formula	space group	method	result
O₃H₆AuIN₂S	P2₁/c	ML-r²SCAN+rVV10 shifted to the HSE06 gap	birefringence Δn at long wavelengths 0.182
Na₂CeF₈	C2/m	ML-r²SCAN+rVV10 shifted to the HSE06 gap	estimated onset–gap separation (E_onset − E_gap) 0.115 eV